# Estimates from a network trained on simulations for possibly hypothetical materials (not simulated directly)

largely disordered TiZr/a-Al2O3 stack; ML-r2SCAN meta-GGA (remark: a learned potential made the glass); unrelaxed interfacial separation energy per unit area: 4.36 J/m2
LuCu2Sn3 (P6/mmm, hexagonal); ML-r2SCAN meta-GGA; G-modulus: 23.3 GPa
Ba3Si2P4 (C2/c, monoclinic); ML-r²SCAN+rVV10; effective mass of a hole (m*h): 1.21 m0
amorphous Zn40Si32W20Sn8 oxide; ML-r²SCAN+rVV10 (remark: a learned potential made the glass); per-atom formation energy: -2.25 eV atom⁻¹
Ni3Au4Ge2 (C2/m); ML-r2SCAN meta-GGA; G-modulus: 26.6 GPa
ScNiGa2/Si (110) stack, with segregated Y; ML-r²SCAN with HSE06 band edges (remark: this method failed a lab check); electron injection barrier: 0.33 eV
Ba5Lu4O10F2 (C2/c, monoclinic), temperature: 300 K; ML-r2SCAN meta-GGA; lattice thermal conductivity κl in the absence of isotopic disorder: 1.80 W m⁻¹ K⁻¹
Cs4V2O7 (C2/m, monoclinic); ML-r2SCAN meta-GGA; effective mass of electrons: 6.1 m0
Al (111)/YVO4 (100) (zircon type) interface; ML-r²SCAN+rVV10 (remark: this method failed a lab check); ideal work of separation: 0.78 J/m2
Sr3Si9B36C (R3m); ML-r2SCAN meta-GGA (remark: without LO-TO splitting); highest phonon wavenumber at q = 0 (without LO–TO splitting): 1045 cm^-1
Hf5Ge2Si3O20 (I-4, tetragonal), temperature: 300 K; ML-r2SCAN meta-GGA; lattice thermal conductivity κl in the absence of isotopic disorder: 7.3 W m⁻¹ K⁻¹
In12AgO20 (I222), at 300 K; ML-r²SCAN+U; lattice thermal conductivity κl in the absence of isotopic disorder: 4.2 W m⁻¹ K⁻¹